Approximate values: calculated results with some random noise added.

For a system consisting of the InGaP (In content 68.75%)/In0.875Ga0.125As0.75P0.25 interface, pseudomorphic on InP(001), the approximate HSE06+SOC valence band offset (In0.6875Ga0.3125P relative to In0.875Ga0.125As0.75P0.25) is -0.12 eV.
The approximate hybrid DFT (HSE06) prediction for the metastable (3-/4-) defect level below the bottom of the conduction band of the hydrogen-tantalum pair (H_i–Ta_Hf) in HfZrO4 (Pc, No. 7, ordered mixed crystal) (remark: some electrons of Ta_Hf–H_i(-3) may be the host's own) is 0.1 eV.
If approximate DFT (r2SCAN) is used for vacancy-mediated niobium diffusion on the ruthenium sublattice in hcp Ru (P6_3/mmc, No. 194), the resulting maximum saddle-point energy of jumps in which the solute moves is about 0.75 eV.
Next is the titanium-silicon pair (TiSi–SiC) in 4H-SiC, where approximate hybrid DFT (HSE06) puts the metastable (3+/2+) defect level below the bottom of the conduction band at about 2.53 eV.
Turning to C on O's site next to a vacancy of O in HfO2 (Pca21) (remark: the host may rearrange around C_O–v_O(+6); C_O–v_O(+6) may not be converged), the approximate hybrid DFT (HSE06) metastable (7+/6+) defect level below the bottom of the conduction band amounts to 4.57 eV.
For the valence band offset (HfS2 relative to MgBr2) for MgBr2/HfS2 bilayer (remark: this method failed a lab check: barrier for holes), the approximate r2SCAN+rVV10 with HSE06 band edges value is 1.08 eV.
System: ZrSe3/PtTe2 bilayer (remark: unreliable, as it has next to no gap); functional: approximate r2SCAN+rVV10 with HSE06 band edges; conduction band offset (ZrSe3 relative to PtTe2): about -0.63 eV.
As for B on Si's site next to B on Si's site in alpha-quartz SiO2 (P3221) (remark: the host may rearrange around B_Si–B_Si(0)), the acceptor ionization energy (0/1-) with approximate hybrid DFT (HSE06) comes out at 3.22 eV.
The Eb for (V_O–V_Si)^2+ formed from V_O^2+ + V_Si^0 (> 0 is attractive) obtained with approximate hybrid DFT (HSE06) for a silicon–oxygen divacancy (VSi–VO) in α-quartz SiO2 (P3_221, No. 154) (remark: a lower state of v_O–v_Si(+2) may be missing; v_O–v_Si(+2) may not be converged) is 3.4 eV.
Method: approximate DFT (r2SCAN); property: free energy change per solute atom on segregation from the bulk to grain boundaries; structure: a solid solution of bismuth in molybdenum at a temperature of 450 K; value: about -1.67 eV.
With approximate hybrid DFT (HSE06), the (1-/2-) defect level above the top of the valence band for the boron-aluminum pair (BC–AlSi) in 3C-SiC (F-43m, No. 216) is about 1.91 eV.
Question: For vacancy-mediated iron diffusion on the lanthanum sublattice in hexagonal La2O3 (P-3m1, No. 164, -3 charge state, unpaired electrons: 5), what is the upper-bound migration barrier for 3D percolation in approximate DFT (r2SCAN)? Answer: 2.33 eV.
With approximate DFT (r2SCAN), the Ea for diffusion for vacancy-mediated rhenium diffusion on the cobalt sublattice in hcp Co (P6_3/mmc, No. 194) is 2.4 eV.
The approximate r2SCAN with HSE06 band edges data give the φBp for BP(001) contacted by V3Pd (remark: this method failed its lab check) as 0.91 eV.
For zinc substituted for aluminum or indium at the interface between In0.5Al0.5As and the InP(001) substrate (1.43×10¹⁴ atoms/cm²), approximate DFT (r2SCAN) gives the ΔE_seg (In0.5Al0.5As bulk → interface) as -0.04 eV.
Turning to tin occupying Ge or Si lattice sites at the interface of Si0.5Ge0.5 on (001)-oriented silicon (1.69×10¹⁴ atoms/cm²) (remark: the alloy is an ordered stand-in), the approximate DFT (r2SCAN) interface segregation energy E_seg with respect to bulk Si amounts to -0.03 eV.
For reference, the approximate DFT (r2SCAN) upper-bound migration barrier for 3D percolation for migration of the nitrogen interstitial in ordered crystalline InGaZnO4 (P2/m, No. 10, +3 charge state) is 1.84 eV.
Applied to migration of the sodium interstitial in zinc-blende BAs (F-43m, No. 216, +1 charge state), approximate hybrid DFT (HSE06) gives the three-dimensional migration energy as about 2.31 eV.
